1L-arsenene supported on 1T-TaSe₂ by ML-r2SCAN+rVV10 → Wad (unrelaxed) 0.28 J/m²
zinc selenide/In₀.₁₈₇₅Al₀.₅Ga₀.₃₁₂₅As₀.₃₇₅P₀.₆₂₅ heterojunction, (001) orientation, at the in-plane lattice constant of InP by ML-HSE06+SOC (remark: this method failed a lab check) → ΔEv (ZnSe relative to In₀.₁₈₇₅Al₀.₅Ga₀.₃₁₂₅As₀.₃₇₅P₀.₆₂₅) -0.43 eV
monolayer TiS3 on Bi(0001) by ML-r2SCAN+rVV10 with HSE06 band edges (remark: this method failed a lab check) → Schottky barrier height for electrons 0.24 eV
Li₃Sm₂Th₂UN₈ in P2₁, monoclinic by ML-r2SCAN → effective mass (holes) 1.32 m_e